Surrogate-model predictions

ML-estimated HSE06 predicts that Sb interstitial [+3] in Al2O3 (R-3c) (corundum) has a kinetic barrier to long-range diffusion of 2.98 eV.

ML-predicted HSE06 gives substitutional Ga on the C sublattice paired with Ge substituting for Si in 4H-SiC an equilibrium binding energy at the conduction band's bottom of -0.07 eV.

ML-predicted HSE06 predicts that Mn on Ga's site next to W on In's site in InGaZnO4 (P2/m) (an ordered alloy) (remark: shallow levels aren't counted) has a +4/+3 thermodynamic level (from VBM) of 0.25 eV.

ML-predicted HSE06 gives the nearest-neighbour configuration of As at a site normally held by N and one Ti atom in place of a host B atom in bulk hexagonal BN (remark: shallow levels aren't counted) a transition level for 0/-1 relative to the VBM of 4.24 eV.

ML-estimated r2SCAN gives interstitial S diffusion in Sc2O3 (Ia-3) (bixbyite, charge +2) a migration barrier of 1.57 eV.

surrogate HSE06 gives W at a site normally held by Zr with a single Hf atom replacing Zr as its nearest neighbour in monoclinic ZrO2 a binding energy associated with Hf_Zr(0) + W_Zr(0) → Hf_Zr–W_Zr(0) of 0.02 eV.

estimated HSE06 gives B occupying one Hf site adjacent to Y on the Hf sublattice in monoclinic HfO2 (P21/c) a binding energy with pair and constituents neutral of 1.6 eV.

estimated HSE06 gives a complex of chlorine replacing an oxygen atom and interstitial fluorine in bixbyite In2O3 a binding energy when E_F lies at the conduction band's bottom of 0.69 eV.